SrCa2MgTe4 in R-3m by ML-DFT-HSE06 -> estimated E_gap 2.34 eV
Ni2B on a BeTe(001) substrate by ML-DFT-r2SCAN -> areal energy density of the interface 1.60 J/m2